compound, space group, system, theory, remark, result
"ZrNi2Si2/Si(111) interface, with interfacial Ca", -, -, ML-r2SCAN with HSE06 band edges, this method failed a lab check, Schottky barrier Φ_n 0.39 eV
Y5Si2Sb2, Cmce, -, ML-r²SCAN, -, plasma energy 1.82 eV
CaAl2C2, P-3m1, native Ca interstitial, ML-r2SCAN with HSE06 band edges, further charges may be stable, E(+/0) - E_VBM 1.63 eV
Ba2CdZnO2Te2, P3m1, "neutral O vacancy, O-rich", ML-r2SCAN+rVV10, -, formation energy E_f 3.81 eV
Al4Pt3Rh2, I4mm, -, ML-r²SCAN, -, predicted band-gap energy 0.00 eV
"AlAs0.8125P0.1875/In0.625Ga0.375As0.5P0.5 heterojunction, pseudomorphic on GaAs0.6875P0.3125(110)", -, -, ML-HSE06 + SOC, this method failed a lab check, conduction band offset (second layer relative to the first layer) -0.12 eV
RuIr3, P63/mmc, (0001) surface plane, ML-RPBE, -, DFT (RPBE) adsorption energy for H* -0.36 eV
Ba4Au3, Cccm, -, ML-r²SCAN, -, bulk modulus B 24.0 GPa
Ac6PuO12, I-4, -, ML-r²SCAN, -, effective mass of holes 12.0 m0
Hf0.51Nb0.22Si0.16Lu0.11O2.06 glass, -, -, ML-r2SCAN+rVV10, a learned potential made the glass, ΔE_f -3.39 eV per atom
MnSi, Cmcm, (150) surface plane, ML-r2SCAN+rVV10, -, work function φ 4.55 eV
La0.52Nb0.48O1.98 glass, -, -, ML-r2SCAN with HSE06's shift, a learned potential made the glass; this method failed a lab check, predicted optical band gap (Tauc) 4.66 eV